ML estimates for real and hypothetical materials (not calculations).

Formula	Symmetry	Case	Method	Remark	Result
GaAs0.8125P0.1875/Al0.3125Ga0.6875As on GaAs(001)	-	-	ML-HSE06+SOC	this method failed a lab check	valence-band offset (GaAs0.8125P0.1875 minus Al0.3125Ga0.6875As) 0.1 eV
gadolinium disilicide/SiGe(110) metal-semiconductor junction	-	-	ML-r2SCAN with HSE06 band edges	this method failed a lab check; 4f levels left out	barrier height Φ_Bn 0.9 eV
ZnLa2S4	P2_1/m, monoclinic	-	ML-r2SCAN	-	optical dielectric constant 6.7
body-centered cubic tantalum metal	-	isolated Ag solute atom	ML-r2SCAN	-	E_sol relative to the pure solute element 1.0 eV
a-(TiO2)0.765(Ta2O5)0.235	-	-	ML-r2SCAN+rVV10	a learned potential made the glass	elastic modulus 106 GPa
LaBe2B3O8	P1	-	ML-r2SCAN+U and HSE06	-	static dielectric constant ε_0 12
ErZr2Fe9	R-3m	(10-14) surface	ML-r2SCAN	-	work function Φ 3.7 eV
C2H8F8O6	P-1, triclinic	-	ML-r2SCAN+rVV10	-	formation energy from the elements -1.3 eV/atom
C2/c bismuth vanadate (110) covered by P6_3/mmc tungsten diselenide (0001), fit 4	-	-	ML-r2SCAN+rVV10 with HSE06 band edges	-	valence-band offset (WSe2 minus BiVO4) 1.4 eV
Pnma barium chloride (001) deposited on C2/c calcium dialuminate (110), fit 2	-	-	ML-r2SCAN+rVV10	this method failed a lab check	separation work 1.1 J m-2
magnesium(0001) on an indium oxide (0001) (corundum structure) substrate	-	-	ML-r2SCAN+rVV10	this method failed a lab check	ideal work of separation (W_sep) 2.2 J m-2
Be2Si2AsN3	C2, monoclinic	-	ML-HSE06, on the structure from r2SCANh	-	ion-clamped dielectric constant from the HSE06 hybrid functional 5.4
lutetium molybdate	P-42_1m, tetragonal	-	ML-r2SCAN+rVV10	without LO-TO splitting	maximum zone-center phonon frequency (no LO-TO splitting) 1000 cm^-1
ZnHgS2	R3m, rhombohedral	S_Zn defect	ML-HSE06	further charges may be stable	acceptor level (-/0) above E_v 1.3 eV
Y2BaSe4	Cmcm, orthorhombic	-	ML-r2SCAN+rVV10	-	m_e* 0.5 m_e
Bi6O6SeI4	Amm2	-	ML-HSE06	-	predicted bandgap energy 1.9 eV